Learned estimates of DFT results for materials that may not exist (not simulated directly)

[ML-r²SCAN+rVV10] LiCuGa2S4 (I-4, tetragonal), (110) slab: ionisation energy = 5.59 eV
[ML-r²SCAN+rVV10] AgIn3As2Te2 (P-4m2), (001) surface: ionisation energy = 5.44 eV
[ML-r²SCAN] Li2ThN2 (P-3m1), (01-11) surface: ionisation energy = 3.01 eV
[ML-r²SCAN] AgInS2 (R-3m, rhombohedral), (0001) slab: ionisation energy = 4.94 eV
[ML-r²SCAN+rVV10] Ba11BiS12I7 (P21), (100) surface: ionisation energy = 4.93 eV
[ML-r²SCAN] Na4Cu6Mg2N4SeS12 (I-42m, tetragonal), (102) slab: ionisation energy = 4.48 eV
[ML-r²SCAN+rVV10] Rb2Ga4Au2O9 (P1), (1-10) surface: ionisation energy = 4.75 eV
[ML-r²SCAN+rVV10] Zn2GeSiN4 (Pmn21, orthorhombic), (010) slab: ionisation energy = 5.47 eV
[ML-r²SCAN] AgVN2 (I-42d, tetragonal), (102) slab: ionisation energy = 5.06 eV
[ML-r²SCAN] ZnGa2TiN4 (I-42m, tetragonal), (111) slab: ionisation energy = 5.09 eV
[ML-r²SCAN+rVV10] SmLuO3 (C2), (110) surface (remark: 4f levels left out): ionisation energy = 4.93 eV
[ML-r²SCAN+rVV10] Mg15NiS16 (Im-3m, cubic), (211) slab: ionisation energy = 5.44 eV
[ML-r²SCAN] Bi2Sc2Te3Se2Mg2 (P-1, triclinic), (011) slab: ionisation energy = 4.85 eV
[ML-r²SCAN] CeV4O12 (I41/acd, tetragonal), (101) slab: ionisation energy = 8.43 eV
[ML-r²SCAN] La3Al4Ga9Sn3Te6S21 (C2/c, monoclinic), (011) slab: ionisation energy = 5.55 eV
[ML-r²SCAN+rVV10] Cs2PtBrCl5 (I4mm, tetragonal), (001) slab: ionisation energy = 5.96 eV
[ML-r²SCAN] Sr2LuAlSb4O11 (P1), (-221) surface: ionisation energy = 5.40 eV
[ML-r²SCAN+rVV10] BeZn2AsP (P1, triclinic), (110) slab: ionisation energy = 5.00 eV
[ML-r²SCAN] CuSnGe2SeS3 (P21, monoclinic), (101) slab: ionisation energy = 5.17 eV
[ML-r²SCAN] Y2Si3O3N4 (P-421m), (201) surface: ionisation energy = 5.06 eV
[ML-r²SCAN] orthorhombic BiTaO4, (010) slab: ionisation energy = 5.39 eV
[ML-r²SCAN+U+rVV10] Sm8SiPtO16 (C2/m, monoclinic), (001) slab (remark: 4f levels left out): ionisation energy = 5.62 eV
[ML-r²SCAN] Zn4BeTe5 (I-4, tetragonal), (210) slab: ionisation energy = 5.44 eV
[ML-r²SCAN+rVV10] Lu2ZnSe4 (Imma, orthorhombic), (110) slab: ionisation energy = 5.77 eV